Estimates for ideal, clean interfaces

We ran estimated r2SCAN+rVV10 on a fcc Au(111)/cubic LaSb(100) stack and found that its interfacial work of separation is 1.5 J/m².
We ran estimated r2SCAN+rVV10 on a cubic LaNi₂(111)/C40 TaGe₂(0001) stack and found that its interfacial work of separation is 2.71 J/m².
When a tetragonal Ti₃Ge(101)/orthorhombic CuTe(001) stack is calculated with estimated r2SCAN+rVV10, the interfacial work of separation is 1.85 J/m².
When the TiAl(101)/MoB(110) interface is calculated with estimated r2SCAN+rVV10 (remark: this method has passed no lab check, and failed one on pairs that react), the interfacial work of separation is 3.72 J/m².
When an orthorhombic PtGe(001)/cubic RuS₂(100) stack is calculated with estimated r2SCAN+rVV10 (remark: this method failed a lab check: work of separation), the interfacial work of separation is 1.62 J/m².
When a hexagonal Zr₅Al₃C(10-10)/D022 NbGa₃(101) stack is calculated with estimated r2SCAN+rVV10, the interfacial work of separation is 3.34 J/m².
When a cubic Ge(100)/defect chalcopyrite ZnAl₂Se₄(100) stack is calculated with estimated r2SCAN+rVV10, the interfacial work of separation is 0.86 J/m².
When a rhombohedral NaBiO₃(0001)/cubic CaS(100) stack is calculated with estimated r2SCAN+rVV10, the interfacial work of separation is 0.51 J/m².
When a fcc Pd(111)/cubic TiPtGe(110) stack is calculated with estimated r2SCAN+rVV10 (remark: this method failed a lab check: work of separation), the interfacial work of separation is 4.12 J/m².
We ran estimated r2SCAN+rVV10 on a hexagonal TiB₂(10-11)/rhombohedral Bi₄Se₃(0001) stack and found that its interfacial work of separation is 1.31 J/m².
We ran estimated r2SCAN+rVV10 on an orthorhombic ScGe(001)/orthorhombic CuTe(001) stack and found that its interfacial work of separation is 0.77 J/m².
We ran estimated r2SCAN+rVV10 on a cubic DyH₂(110)/cubic LaZn(100) stack and found that its interfacial work of separation is 1.55 J/m².
We ran estimated r2SCAN+rVV10 on a bcc W(111)/rhombohedral LaAlO₃(10-11) stack (remark: this method failed a lab check: work of separation) and found that its interfacial work of separation is 1.5 J/m².
We ran estimated r2SCAN+rVV10 on Cu(111) on Mo-ended Mo3Si(001) (A15 structure) (remark: this method has passed no lab check, and failed one on pairs that react) and found that its interfacial work of separation is 3.07 J/m².
We ran estimated r2SCAN+rVV10 on the CuPd(110)/WSi₂(001) interface (remark: this method has passed no lab check, and failed one on pairs that react) and found that its interfacial work of separation is 4.02 J/m².
When I4/mcm CuAl2(101) on Cmce CoGe2(111) is calculated with estimated r2SCAN+rVV10, the interfacial work of separation is 2.18 J/m².
When a fcc Pd(111)/trigonal HfSe₂(0001) stack is calculated with estimated r2SCAN+rVV10 (remark: this method failed a lab check: work of separation), the interfacial work of separation is 1.17 J/m².
When a tetragonal Ta₃B₂(111)/bcc Li(100) stack is calculated with estimated r2SCAN+rVV10, the interfacial work of separation is 2.39 J/m².
When a bcc V(110)/rhombohedral Al₂O₃(01-12) stack is calculated with estimated r2SCAN+rVV10 (remark: this method failed a lab check: work of separation), the interfacial work of separation is 2.31 J/m².
We ran estimated r2SCAN+rVV10 on an α-Mg₃Sb₂(10-11)/trigonal CaZn₂P₂(0001) stack and found that its interfacial work of separation is 0.65 J/m².
When a cubic TbHg(100)/tetragonal Hf₅Te₄(110) stack is calculated with estimated r2SCAN+rVV10, the interfacial work of separation is 1.75 J/m².
We ran estimated r2SCAN+rVV10 on P63/mmc Co(0001) on Pm-3m MgAg(110) and found that its interfacial work of separation is 2.77 J/m².
We ran estimated r2SCAN+rVV10 on Fm-3m TiC(100) on P6/mmm CoSn(10-10) and found that its interfacial work of separation is 2.26 J/m².
We ran estimated r2SCAN+rVV10 on a fcc Cu(110)/rock-salt NdN(100) stack (remark: this method failed a lab check: work of separation) and found that its interfacial work of separation is 1.95 J/m².
When Fm-3m ThSe(100) on I4/mmm Pt2Si(112) is calculated with estimated r2SCAN+rVV10, the interfacial work of separation is 2.52 J/m².
When a C15 ZrW₂(110)/L12 NbIr₃(110) stack is calculated with estimated r2SCAN+rVV10, the interfacial work of separation is 6.8 J/m².
We ran estimated r2SCAN+rVV10 on the Sr(111)/baddeleyite-structured HfO₂(111) interface (remark: this method failed a lab check: a work of adhesion's change between two substrates) and found that its interfacial work of separation is 0.98 J/m².
When a tetragonal CoGa₃(111)/hexagonal V₂AlC(0001) stack is calculated with estimated r2SCAN+rVV10, the interfacial work of separation is 4.15 J/m².
We ran estimated r2SCAN+rVV10 on Be(0001) on RuB2(210) (ruthenium diboride structure) (remark: this method has passed no lab check, and failed one on pairs that react) and found that its interfacial work of separation is 3.45 J/m².
We ran estimated r2SCAN+rVV10 on I4/mmm MoSi2(101) on Pm-3m HoRh(111) and found that its interfacial work of separation is 3.97 J/m².
We ran estimated r2SCAN+rVV10 on a cubic SrO(100)/tetragonal K₂HgO₂(001) stack and found that its interfacial work of separation is 0.26 J/m².
We ran estimated r2SCAN+rVV10 on a cubic NbC(100)/tetragonal TiAl(101) stack and found that its interfacial work of separation is 2.77 J/m².